Estimated by a model fitted to DFT

{"formula": "GaSb(110) on a RbDyO2(0001) substrate", "xc": "surrogate r2SCAN+rVV10", "separation work [J m⁻²]": 0.25}
{"formula": "Pm-3n W(110) on R-3m KPrO2(10-14)", "xc": "surrogate r2SCAN+rVV10", "remark": "this method failed a lab check: work of separation", "separation work [J m⁻²]": 1.29}
{"formula": "FePt(100) on an YMg(111) substrate", "xc": "surrogate r2SCAN+rVV10", "separation work [J m⁻²]": 3.6}
{"formula": "Fm-3m ZrN(100) on I-43d Cu15Si4(110)", "xc": "surrogate r2SCAN+rVV10", "separation work [J m⁻²]": 2.37}
{"formula": "Re(0001) bonded to orthorhombic perovskite-type CaSnO3(001)", "xc": "surrogate r2SCAN+rVV10", "remark": "this method failed a lab check: a work of adhesion's change between two substrates", "ideal work of separation (W_sep) [J m⁻²]": 2.31}
{"formula": "P63/mmc TiSe(10-10) on P4/mmm NbIr(101)", "xc": "surrogate r2SCAN+rVV10", "separation work [J m⁻²]": 2.39}
{"formula": "cubic ZnS(110) on a Ga2AsP(100) [zincblende (110)] substrate", "xc": "surrogate r2SCAN+rVV10", "separation work [J m⁻²]": 1.6}
{"formula": "Au(111) on a Cs2TeCl6(111) substrate", "xc": "surrogate r2SCAN+rVV10", "remark": "this method failed a lab check: work of separation", "separation work [J m⁻²]": 0.36}